# Values estimated by a neural network for known or invented materials (not simulated directly)

| Compound | Symmetry | Case | Theory | Remark | (-1/0) level relative to the valence band maximum [eV] |
|---|---|---|---|---|---|
| CsRb2Al3Se6 | #82 | Al_Se center | ML-hybrid DFT (HSE06) | further charges may be stable | 2.4 |
| YSbO3 | #4 | N_O center | ML-r²SCAN with HSE06 band edges | further charges may be stable | 1.2 |